According to ML-r²SCAN with HSE06 band edges, H in an interstitial position (H_i) in zirconium germanate (ZrGeO4) (space group I41/a, no. 88) (defect formation energy minimized over growth conditions) (remark: further charges may be stable) has a formation energy with Fermi level at valence band top (charge -1) of 7.1 eV.

According to ML-r²SCAN+rVV10 with HSE06 band edges, N on the Te site (N_Te) in Cd2SeTe2Zn (space group Cmc21, no. 36) (defect formation energy minimized over growth conditions) (remark: further charges may be stable) has a formation energy with Fermi level at valence band top (charge -1) of 3.4 eV.